# Machine-learning estimates

According to ML-r²SCAN, a (20-21) slab of YCd6Ca2 (space group P-3m1) has a work function of 3.40 eV.
At the ML-r²SCAN level, a (0001) slab of Sn2Pd2AuSb2 (space group R-3m) shows a work function of 4.53 eV.